ML-r2SCAN+rVV10 gives a (0001) slab of trigonal PbSeCl6 (space group P-31c) an ionization energy of 7.43 eV. ML-HSE06 predicts that the point defect Mn_i in hexagonal MoS2 (space group P-6m2) (remark: further charges may be stable) has a (+1/0) charge transition level above the VBM of 1.11 eV. ML-r2SCAN gives a (010) slab of monoclinic MoTm2O6 (space group C2/c) (from the bulk band edges) (remark: 4f levels left out) an ionization energy of 7.34 eV. ML-r2SCAN predicts that amorphous Fe61Co14Zr25 (remark: a learned potential made the glass) has a gravimetric density of 7.50 g/cm^3. ML-r2SCAN+rVV10 gives monoclinic AsP3Te6 (space group Cm) a CBM effective mass of 0.31 mₑ. ML-r2SCAN predicts that a (001) slab of monoclinic RhCoFe2 (space group P2/m) has a work function Φ of 4.58 eV. ML-r2SCAN+rVV10, quasi-harmonic to first order gives rhombohedral Sc3Ag2SbTe4 (space group R-3m) a r2SCAN-calculated average linear thermal expansivity at T = 300 K of 17.2 ppm/K. ML-PBEsol predicts that the (10-10) surface of NaCa4Hg3Bi7Sb2 (space group P63/mmc) has a work function Φ of 3.81 eV.